{"formula": "Y2CrO6", "sg": "C2/c", "xc": "ML-HSE06 hybrid DFT", "high-frequency relative permittivity": 4.20}
{"formula": "amorphous Ge oxide", "xc": "ML-r2SCAN meta-GGA", "remark": "a learned potential made the glass", "formation energy [eV per atom]": -2.09}
{"formula": "RbErHgTe3", "sg": "Cmcm, no. 63", "case": "point defect Sb_Te", "xc": "an ML model of the study of a defect (r²SCAN+rVV10, against HSE06's band edges, with one trapped carrier's self-interaction removed)", "remark": "further charges may be stable", "defect formation energy for a midgap Fermi level, minimized over the allowed atomic chemical potentials [eV]": 0.81}
{"formula": "AlAs", "sg": "F-43m", "case": "As and Al on each other's sites, charge: 0", "xc": "ML-r2SCAN meta-GGA", "energy cost of swapping two nearby atoms [eV]": 3.39}
{"formula": "Al5As2PSe3", "sg": "Pmm2, no. 25", "case": "point defect Se_Al", "xc": "ML-HSE06 hybrid DFT", "remark": "further charges may be stable", "acceptor level (0/-1) above Ev [eV]": 0.94}
{"formula": "Sc5Ru4Ir", "sg": "P4/mmm", "xc": "ML-r2SCAN meta-GGA", "predicted Eg [eV]": 0.00}
{"formula": "β-(AlxGa1−x)2O3 (x = 0.375)/β-AlInxGa1−xO3 (x = 0.5) heterojunction (substrate: β-Al0.5Ga1.5O3(001))", "xc": "an ML model of a dielectric-dependent hybrid+SOC", "remark": "this method failed a lab check", "VBO (β-Al0.75Ga1.25O3 relative to β-AlIn0.5Ga0.5O3) [eV]": -0.19}
{"formula": "HfTiSc", "sg": "P63/mmc, no. 194", "xc": "ML-r2SCAN meta-GGA", "ħω_p [eV]": 2.64}
{"formula": "CsS(011) with a Be(0001) overlayer", "xc": "ML-r²SCAN+rVV10", "remark": "this method failed a lab check", "interfacial work of separation [J/m2]": 0.37}
{"formula": "Y6Mn2Ga", "sg": "Immm", "case": "neutral Mn vacancy, Mn-rich", "xc": "ML-r2SCAN meta-GGA", "E_form [eV]": 0.84}
{"formula": "Ca2Cu3Ge", "sg": "Cm, no. 8", "xc": "ML-r2SCAN meta-GGA", "predicted Eg [eV]": 0.00}
{"formula": "Fe3PbSi2", "sg": "P6/mmm, no. 191", "xc": "ML-HSE06 hybrid DFT", "predicted Eg [eV]": 0.00}